Values estimated by a neural network for real and hypothetical materials (not simulated directly)

With ML-r2SCAN+rVV10, we obtain for In(101) on SiC(10−10) (4H structure) (remark: this method failed a lab check) a work of interfacial separation per unit area of 2.13 J/m². With ML-r2SCAN+rVV10, we obtain for K(110) deposited on LaOBr(001) (remark: this method failed a lab check) a work of interfacial separation per unit area of 0.19 J/m².